Machine-learning estimates, not calculations

rhombohedral Bi2Te3(0001) with a cubic ZnSe(111)B overlayer by ML-predicted r2SCAN+rVV10 -> work of separation 0.41 J/m²
P63/mmc CuAlO2(10-10) on I-42d CdSiAs2(110) by ML-predicted r2SCAN+rVV10 -> work of separation 0.6 J/m²
tetragonal WSi2(101) with a cubic SrMg(100) overlayer by ML-predicted r2SCAN+rVV10 -> work of separation 2.52 J/m²
trigonal CaMg2Bi2(0001) with a C15 LuIr2(111) overlayer by ML-predicted r2SCAN+rVV10 (remark: this method failed a lab check: work of separation) -> work of separation 2.26 J/m²
hexagonal TaSi2(10-10) with a fcc Al(100) overlayer by ML-predicted r2SCAN+rVV10 -> work of separation 2.67 J/m²
anti-ThCr2Si2-type Gd2BiO2(101) with a CrB-type TaB(111) overlayer by ML-predicted r2SCAN+rVV10 -> work of separation 2.03 J/m²
P4/mmm FePd(001) on Pnma NiSi(111) by ML-predicted r2SCAN+rVV10 -> work of separation 4.25 J/m²
orthorhombic BaCO3(001) with a δ-NbN(100) overlayer by ML-predicted r2SCAN+rVV10 (remark: this method failed a lab check: work of separation) -> work of separation 0.8 J/m²